{"compound": "a-HfO2 with a La3Ti overlayer", "method": "ML-r²SCAN", "remark": "a learned potential made the glass; this method failed a lab check", "effective workfunction Φ_eff [eV]": 3.30}
{"compound": "Na3Y(BO3)2", "space_group": "P2_1/c", "method": "ML-r²SCAN", "direction-averaged phonon thermal conductivity of the isotopically pure crystal at room temperature from the Boltzmann transport equation with r2SCAN [W m⁻¹ K⁻¹]": 1.31}
{"compound": "Sr3Yb6Sb7Te8S2", "space_group": "Cm", "method": "ML-r²SCAN", "formation energy per atom [eV per atom]": -1.33}
{"compound": "glassy Fe0.67Ni0.25B0.08", "method": "ML-r²SCAN", "remark": "a learned potential made the glass", "dens. [g/cm³]": 7.83}
{"compound": "ZnInAsTe", "space_group": "Pmn2_1", "system": "tellurium vacancy", "method": "ML-HSE", "remark": "further charges may be stable", "transition level ε(0/+) measured from the VBM [eV]": 0.47}
{"compound": "interface of PbSnxTi1−xO3 (x = 0.5) with PbTiO3, coherently strained to (001)-oriented NdGaO3", "method": "an ML model of a dielectric-dependent hybrid+SOC", "remark": "this method failed a lab check", "band offset CBM(PbTiO3) − CBM(PbSn0.5Ti0.5O3) [eV]": -0.47}
{"compound": "Bi2In4S9 (001)/MgTiO3 (01-12), lattice match 2", "method": "ML-r2SCAN+rVV10", "remark": "this method failed a lab check", "separation work [J m⁻²]": 0.81}
{"compound": "Be3As2", "space_group": "Ia-3", "method": "ML-r2SCAN+rVV10", "shear modulus μ [GPa]": 62}
{"compound": "Hg3ZnPdO6", "space_group": "R-3c", "method": "ML-r²SCAN", "static dielectric constant": 12.8}
{"compound": "Te0.5As0.24Se0.23S0.03 glass", "method": "ML-r2SCAN+D3", "remark": "a learned potential made the glass", "formation energy per atom (ΔEf) [eV per atom]": 0.08}
{"compound": "Si0.88Al0.08Mg0.04O1.92 glass", "method": "ML-r2SCAN+rVV10", "remark": "a learned potential made the glass", "E [GPa]": 72}
{"compound": "SnF3 (111)/SrTa4O11 (10-12)", "method": "ML-r2SCAN+rVV10 with HSE06 band edges", "band offset VBM(SnF3) − VBM(SrTa4O11) [eV]": 0.40}
{"compound": "YAgOTe (001)", "space_group": "P4/nmm", "method": "ML-BEEF-vdW, on RPBE's structures", "H adsorption energy (BEEF-vdW) [eV]": 0.73}
{"compound": "Ba2MoO4", "space_group": "Pbca", "method": "ML-r2SCAN+U", "bulk modulus B0 [GPa]": 110}
{"compound": "Pd7Pt3", "space_group": "C2/m", "method": "ML-r²SCAN", "bulk modulus B0 [GPa]": 205}
{"compound": "Ba (110) on a ζ-Fe2N-type V2C (111) substrate", "method": "ML-r2SCAN+rVV10", "remark": "this method failed a lab check", "ideal work of separation (W_sep) [J m⁻²]": 1.85}
{"compound": "DyNiP", "space_group": "P63/mmc", "method": "ML-r²SCAN", "room-temperature resistivity [uOhm cm]": 31.2}
{"compound": "Mg4Ni8Te3S9", "space_group": "P63/mmc", "method": "ML-r2SCAN+rVV10", "formation energy per atom [eV per atom]": -0.71}
{"compound": "silicon yttrium titanium oxynitride glass (Y/(Si+Y+Ti) = 0.36, Ti/(Si+Y+Ti) = 0.03, N/(N+O) = 0.18)", "method": "an ML model of a learned potential", "dens. [g/cm³]": 3.58}
{"compound": "Li2TiV2GeTe12", "space_group": "C2/m", "system": "tellurium diffusing interstitially, path: the easiest", "method": "ML-r2SCAN+rVV10 on a learned potential's paths", "diffusion barrier [eV]": 0.33}
{"compound": "GeO(SO4)", "space_group": "C2/c", "system": "F on O's site", "method": "ML-HSE", "remark": "further charges may be stable", "transition level ε(0/+) measured from the VBM [eV]": 4.24}
{"compound": "Cs2MnSe2 (011)", "space_group": "Ibam", "method": "ML-r²SCAN", "valence band maximum below the vacuum level [eV]": 2.78}
{"compound": "Rh", "system": "dilute solid solution of aluminum", "method": "ML-r²SCAN", "heat of solution with respect to the pure elemental solute [eV]": -2.01}
{"compound": "As2Te (010)", "space_group": "Cmcm", "method": "ML-r2SCAN+rVV10", "specific surface energy [J m⁻²]": 0.21}